Surrogate-model predictions

Task: estimate the surrogate HSE06 hybrid DFT result for diffusion of interstitial vanadium in 4H-silicon carbide in P63mc (+1 charge state).
Answer: migration barrier 3.05 eV

Q: What does ML-HSE06 give for the Be_Hf-Hf_O complex in baddeleyite-type HfO2?
A: The binding energy (positive if they attract) (Be_Hf(-2) + Hf_O(-1) → Be_Hf–Hf_O(-3)) is 1.49 eV.

Task: estimate the estimated HSE06 result for the nearest-neighbour pair of Re substituting for In and N substituting for P in zinc-blende InP (remark: shallow levels aren't counted).
Answer: (+1/0) level measured from the valence band maximum 0.95 eV

Q: What does ML-estimated HSE06 give for the 1NN complex of the N monovacancy with the F interstitial in wurtzite GaN (remark: shallow levels aren't counted)?
A: The transition level for +2/0 relative to the VBM is 1.19 eV.

Q: What does ML-estimated r2SCAN give for Ag_Sn–V_Sn pair [-6] in SnO2 in P42/mnm (rutile)?
A: The diffusion barrier is 2.02 eV.

Task: estimate the ML-HSE06 result for the nearest-neighbour configuration of the As monovacancy and Se substituting for As in ZB GaAs (remark: shallow levels aren't counted).
Answer: ε(+2/0) referenced to the valence band edge 0.48 eV

Task: estimate the surrogate HSE06 result for Sn on the Si sublattice directly beside one Be atom in place of a host Si atom in α-quartz SiO2.
Answer: complex binding energy for total charge -1 0.4 eV

Task: estimate the ML-predicted HSE06 result for the N-on-S substitution and Te substituting for S side by side in 2H-MoS2 in P63/mmc (remark: shallow levels aren't counted).
Answer: location of ε(0/-1) above the valence band edge 0.27 eV

Task: estimate the estimated HSE06 result for C migration by the interstitial mechanism in ZnSe in F-43m (zinc-blende, charge 0).
Answer: kinetic barrier to long-range diffusion 1.14 eV

Task: estimate the estimated r2SCAN result for interstitial Te diffusion in ZnO in P63mc (wurtzite, charge +2).
Answer: kinetic barrier to long-range diffusion 0.8 eV

Task: estimate the ML-predicted r2SCAN result for Ge_i carrying total charge +2 in zinc-blende GaSb.
Answer: kinetic barrier to long-range diffusion 1.08 eV

Q: What does ML-r2SCAN give for Ca hopping via vacancies in TiO2 in I41/amd (anatase, on Ti's site, paired with a vacancy of Ti, charge -6)?
A: The migration energy is 2.16 eV.